crystal; theory; remark; Φm,eff [eV]
crystalline Ir₃TiN₄ gate on Al₂O₃; ML-DFT-r2SCAN; "a learned potential made the glass; this method failed a lab check"; 4.9
largely disordered ScSr gate on HfO₂, with 7 interfacial O atoms per nm²; ML-DFT-r2SCAN; "a learned potential made the glass; this method failed a lab check"; 3.3
Ag3Ru on amorphous ZrO2; ML-DFT-r2SCAN; "a learned potential made the glass; this method failed a lab check"; 4.1
crystalline TaC gate on Al₂O₃; ML-DFT-r2SCAN; "a learned potential made the glass; this method failed a lab check"; 3.8
NiV gate on SiO₂; ML-DFT-r2SCAN; "a learned potential made the glass; this method failed a lab check"; 4.2
crystalline Ni₃Ir gate on HfO₂, with 7 interfacial O atoms per nm²; ML-DFT-r2SCAN; "a learned potential made the glass; this method failed a lab check"; 5.8
Y₃Ni gate on ZrO₂; ML-DFT-r2SCAN; "a learned potential made the glass; this method failed a lab check"; 3.6
Ba₃Lu gate on SiO₂; ML-DFT-r2SCAN; "a learned potential made the glass; this method failed a lab check"; 2.8
crystalline NbPd gate on ZrO₂; ML-DFT-r2SCAN; "a learned potential made the glass; this method failed a lab check"; 3.9
crystalline TiAlN₂ gate on HfO₂; ML-DFT-r2SCAN; "a learned potential made the glass; this method failed a lab check"; 3.5
Mo₃Ir gate on HfO₂; ML-DFT-r2SCAN; "a learned potential made the glass; this method failed a lab check"; 4.0
Co₃Ti gate on ZrO₂; ML-DFT-r2SCAN; "a learned potential made the glass; this method failed a lab check"; 4.2
Co3Mn on amorphous ZrO2 with 2 O/nm² between them; ML-DFT-r2SCAN; "a learned potential made the glass; this method failed a lab check"; 4.5
InNb gate on SiO₂; ML-DFT-r2SCAN; "a learned potential made the glass; this method failed a lab check"; 4.1
crystalline Zr₃MoC₄ gate on Al₂O₃; ML-DFT-r2SCAN; "a learned potential made the glass; this method failed a lab check"; 3.9
crystalline Ir₃TiN₄ gate on ZrO₂; ML-DFT-r2SCAN; "a learned potential made the glass; this method failed a lab check"; 4.3
LaRh gate on HfO₂, with 4.5 interfacial O atoms per nm²; ML-DFT-r2SCAN; "a learned potential made the glass; this method failed a lab check"; 3.7
Ir3Ni on amorphous ZrO2 with 4.5 O/nm² between them; ML-DFT-r2SCAN; "a learned potential made the glass; this method failed a lab check"; 5.3
Zr3Cd on amorphous HfO2; ML-DFT-r2SCAN; "a learned potential made the glass; this method failed a lab check"; 3.5
LuIr on amorphous Al2O3; ML-DFT-r2SCAN; "a learned potential made the glass; this method failed a lab check"; 3.7
AuTc on amorphous HfO2 with 4.5 O/nm² between them; ML-DFT-r2SCAN; "a learned potential made the glass; this method failed a lab check"; 5.3
largely disordered MgRu gate on HfO₂, with 4.5 interfacial O atoms per nm²; ML-DFT-r2SCAN; "a learned potential made the glass; this method failed a lab check"; 3.9
crystalline Ta₃YN₄ gate on SiO₂; ML-DFT-r2SCAN; "a learned potential made the glass; this method failed a lab check"; 3.7
crystalline Au3Ba on amorphous HfO2; ML-DFT-r2SCAN; "a learned potential made the glass; this method failed a lab check"; 3.8
Si₃Zn gate on ZrO₂; ML-DFT-r2SCAN; "a learned potential made the glass; this method failed a lab check"; 3.8
crystalline RuTaC₂ gate on ZrO₂; ML-DFT-r2SCAN; "a learned potential made the glass; this method failed a lab check"; 4.2
Ni₃Ir gate on Al₂O₃, with 7 interfacial O atoms per nm²; ML-DFT-r2SCAN; "a learned potential made the glass; this method failed a lab check"; 6.0
crystalline Zr₃HfC₄ gate on SiO₂; ML-DFT-r2SCAN; "a learned potential made the glass; this method failed a lab check"; 4.3
crystalline Pt₃Ti gate on HfSiO₄; ML-DFT-r2SCAN; "a learned potential made the glass; this method failed a lab check"; 4.9
ZrMg gate on SiO₂; ML-DFT-r2SCAN; "a learned potential made the glass; this method failed a lab check"; 3.4
crystalline Ru3Zr on amorphous Al2O3; ML-DFT-r2SCAN; "a learned potential made the glass; this method failed a lab check"; 4.3
CrMn gate on ZrO₂, with 2 interfacial O atoms per nm²; ML-DFT-r2SCAN; "a learned potential made the glass; this method failed a lab check"; 4.2